Estimates from a network trained on simulations for possibly hypothetical materials

When In0.25Ga0.75As0.625P0.375/AlAs0.8125P0.1875 on In0.125Ga0.875As(110) is calculated with ML-HSE06 + spin-orbit coupling (remark: this method failed a lab check), the band offset CBM(AlAs0.8125P0.1875) − CBM(In0.25Ga0.75As0.625P0.375) is 0.20 eV.
When SiGe (53.125% Ge)/SiGe (87.5% Ge) grown on Ge(110) is calculated with ML-HSE06 + spin-orbit coupling (remark: this method failed a lab check), the band offset CBM(Si0.125Ge0.875) − CBM(Si0.46875Ge0.53125) is 0.11 eV.
We ran ML-HSE06 + spin-orbit coupling on InGaAs (50% In)/InAlP (68.75% In) grown on InP(001) (remark: this method failed a lab check) and found that its band offset CBM(In0.6875Al0.3125P) − CBM(In0.5Ga0.5As) is 0.71 eV.
We ran ML-HSE06 + spin-orbit coupling on CdS0.6875Te0.3125/In0.125Ga0.875Sb on GaSb(110) (remark: this method failed a lab check) and found that its band offset CBM(In0.125Ga0.875Sb) − CBM(CdS0.6875Te0.3125) is 0.49 eV.
We ran ML-HSE06 + spin-orbit coupling on InGaAs (81.25% In)/In0.1875Al0.75Ga0.0625As0.8125Sb0.1875 grown on InP(001) (remark: this method failed a lab check) and found that its band offset CBM(In0.1875Al0.75Ga0.0625As0.8125Sb0.1875) − CBM(In0.8125Ga0.1875As) is 1.01 eV.
We ran ML-HSE06 + spin-orbit coupling on AlSb/In0.0625Ga0.9375As0.125Sb0.875 grown on GaSb(110) (remark: this method failed a lab check) and found that its band offset CBM(In0.0625Ga0.9375As0.125Sb0.875) − CBM(AlSb) is -0.65 eV.
We ran ML-HSE06 + spin-orbit coupling on Ge/ZnCdS (43.75% Zn) grown on GaAs(001) (remark: this method failed a lab check) and found that its band offset CBM(Zn0.4375Cd0.5625S) − CBM(Ge) is -0.25 eV.
When AlAsSb (81.25% Sb)/In0.25Ga0.75As0.5Sb0.5 grown on GaSb(110) is calculated with ML-HSE06 + spin-orbit coupling (remark: this method failed a lab check), the band offset CBM(In0.25Ga0.75As0.5Sb0.5) − CBM(AlAs0.1875Sb0.8125) is -1.03 eV.
We ran ML-HSE06 + spin-orbit coupling on GaAsP (37.5% P)/SiGe (21.875% Ge) grown on GaAs(001) (remark: this method failed a lab check) and found that its band offset CBM(Si0.78125Ge0.21875) − CBM(GaAs0.625P0.375) is -0.67 eV.
We ran ML-HSE06 + spin-orbit coupling on InGaAs (6.25% In)/AlGaAs (81.25% Al) grown on AlAs(110) (remark: this method failed a lab check) and found that its band offset CBM(Al0.8125Ga0.1875As) − CBM(In0.0625Ga0.9375As) is 0.30 eV.
When InAlAs (87.5% In)/InGaSb (12.5% In) grown on In0.425Ga0.575As(001) is calculated with ML-HSE06 + spin-orbit coupling (remark: this method failed a lab check), the band offset CBM(In0.125Ga0.875Sb) − CBM(In0.875Al0.125As) is 0.73 eV.
When Zn0.25Cd0.75Se0.3125Te0.6875/HgMgTe (31.25% Hg) grown on MgSe0.125Te0.875(110) is calculated with ML-HSE06 + spin-orbit coupling (remark: this method failed a lab check), the band offset CBM(Hg0.3125Mg0.6875Te) − CBM(Zn0.25Cd0.75Se0.3125Te0.6875) is 0.46 eV.
When InP/ZnTe grown on InP(001) is calculated with ML-HSE06 + spin-orbit coupling (remark: this method failed a lab check), the band offset CBM(ZnTe) − CBM(InP) is 1.11 eV.
When ZnCdSe (6.25% Zn)/GaPSb (75% Sb) grown on InP(001) is calculated with ML-HSE06 + spin-orbit coupling (remark: this method failed a lab check), the band offset CBM(GaP0.25Sb0.75) − CBM(Zn0.0625Cd0.9375Se) is 0.74 eV.
We ran ML-HSE06 + spin-orbit coupling on In0.9375Ga0.0625P/AlAs0.25Sb0.75 on In0.75Al0.25As(001) (remark: this method failed a lab check) and found that its band offset CBM(AlAs0.25Sb0.75) − CBM(In0.9375Ga0.0625P) is 0.76 eV.
When ZnCdSe (25% Zn)/CdMgSe (43.75% Cd) grown on InP(001) is calculated with ML-HSE06 + spin-orbit coupling (remark: this method failed a lab check), the band offset CBM(Cd0.4375Mg0.5625Se) − CBM(Zn0.25Cd0.75Se) is 0.51 eV.
We ran ML-HSE06 + spin-orbit coupling on MgS/Al0.8125Ga0.1875As0.4375Sb0.5625 grown on GaAs(001) (remark: this method failed a lab check) and found that its band offset CBM(Al0.8125Ga0.1875As0.4375Sb0.5625) − CBM(MgS) is -0.23 eV.
We ran ML-HSE06 + spin-orbit coupling on In0.125Al0.25Ga0.625As/In0.1875Al0.6875Ga0.125As grown on InP(001) (remark: this method failed a lab check) and found that its band offset CBM(In0.1875Al0.6875Ga0.125As) − CBM(In0.125Al0.25Ga0.625As) is 0.40 eV.
When In0.625Al0.375As0.625Sb0.375/InAsSb (6.25% Sb) grown on Al0.1875Ga0.8125P(001) is calculated with ML-HSE06 + spin-orbit coupling (remark: this method failed a lab check), the band offset CBM(InAs0.9375Sb0.0625) − CBM(In0.625Al0.375As0.625Sb0.375) is -0.43 eV.
When In0.375Ga0.625As0.6875Sb0.3125/AlGaAs (12.5% Al) grown on GaP(110) is calculated with ML-HSE06 + spin-orbit coupling (remark: this method failed a lab check), the band offset CBM(Al0.125Ga0.875As) − CBM(In0.375Ga0.625As0.6875Sb0.3125) is 0.55 eV.
When Hg0.625Cd0.375Se0.125Te0.875/HgCdTe (68.75% Hg) grown on CdTe(110) is calculated with ML-HSE06 + spin-orbit coupling (remark: this method failed a lab check), the band offset CBM(Hg0.6875Cd0.3125Te) − CBM(Hg0.625Cd0.375Se0.125Te0.875) is 0.04 eV.
When In0.125Al0.375Ga0.5As0.125Sb0.875/InSb grown on In0.25Ga0.75Sb(001) is calculated with ML-HSE06 + spin-orbit coupling (remark: this method failed a lab check), the band offset CBM(InSb) − CBM(In0.125Al0.375Ga0.5As0.125Sb0.875) is -0.27 eV.
We ran ML-HSE06 + spin-orbit coupling on CdMgS (18.75% Cd)/SiGe (40.625% Ge) grown on Ge(001) (remark: this method failed a lab check) and found that its band offset CBM(Si0.59375Ge0.40625) − CBM(Cd0.1875Mg0.8125S) is -0.43 eV.
We ran ML-HSE06 + spin-orbit coupling on In0.25Ga0.75As0.25Sb0.75/Al0.75Ga0.25As0.8125Sb0.1875 grown on InP(001) (remark: this method failed a lab check) and found that its band offset CBM(Al0.75Ga0.25As0.8125Sb0.1875) − CBM(In0.25Ga0.75As0.25Sb0.75) is 0.24 eV.
We ran ML-HSE06 + spin-orbit coupling on In0.5625Ga0.4375As0.125P0.875/GaAs0.5Sb0.5 on GaAs(001) (remark: this method failed a lab check) and found that its band offset CBM(GaAs0.5Sb0.5) − CBM(In0.5625Ga0.4375As0.125P0.875) is 0.15 eV.
We ran ML-HSE06 + spin-orbit coupling on AlGaAs (56.25% Al)/Al0.4375Ga0.5625As0.4375P0.5Sb0.0625 grown on InAs0.5625P0.4375(001) (remark: this method failed a lab check) and found that its band offset CBM(Al0.4375Ga0.5625As0.4375P0.5Sb0.0625) − CBM(Al0.5625Ga0.4375As) is -0.16 eV.
We ran ML-HSE06 + spin-orbit coupling on AlAs/Al0.4375Ga0.5625As0.8125P0.1875 on GaAs(001) (remark: this method failed a lab check) and found that its band offset CBM(Al0.4375Ga0.5625As0.8125P0.1875) − CBM(AlAs) is 0.21 eV.
We ran ML-HSE06 + spin-orbit coupling on InP/In0.4375Al0.3125Ga0.25As0.25P0.75 on InP(001) (remark: this method failed a lab check) and found that its band offset CBM(In0.4375Al0.3125Ga0.25As0.25P0.75) − CBM(InP) is 0.36 eV.
When Si0.6875Ge0.3125/Si0.78125Ge0.21875 on Si(001) is calculated with ML-HSE06 + spin-orbit coupling (remark: this method failed a lab check), the band offset CBM(Si0.78125Ge0.21875) − CBM(Si0.6875Ge0.3125) is -0.03 eV.
When InAlP (68.75% In)/In0.125Al0.6875Ga0.1875As0.125P0.875 grown on GaAs(110) is calculated with ML-HSE06 + spin-orbit coupling (remark: this method failed a lab check), the band offset CBM(In0.125Al0.6875Ga0.1875As0.125P0.875) − CBM(In0.6875Al0.3125P) is -0.12 eV.
When ZnCdSe (50% Zn)/InGaAs (93.75% In) grown on InAs0.6875P0.3125(001) is calculated with ML-HSE06 + spin-orbit coupling (remark: this method failed a lab check), the band offset CBM(In0.9375Ga0.0625As) − CBM(Zn0.5Cd0.5Se) is -0.49 eV.
When Zn0.1875Cd0.8125Te/Hg0.5625Cd0.4375Te on Zn0.375Cd0.625Te(001) is calculated with ML-HSE06 + spin-orbit coupling (remark: this method failed a lab check), the band offset CBM(Hg0.5625Cd0.4375Te) − CBM(Zn0.1875Cd0.8125Te) is -0.73 eV.